Predictions of a model fitted to DFT for real and hypothetical materials.

CsSmTe2 in R-3m, at T = 300 K by ML-r2SCAN+rVV10 => kL (no isotope scattering) 2.19 W/mK
Ga2V3O8 in Cmce, at T = 300 K by ML-r2SCAN => kL (no isotope scattering) 14.1 W/mK
Mg2NiTeO6 in P21/c, at T = 300 K by ML-r2SCAN+U => kL (no isotope scattering) 6.0 W/mK
Cr2SiO4 in Fddd, at T = 300 K by ML-r2SCAN+U => kL (no isotope scattering) 14.8 W/mK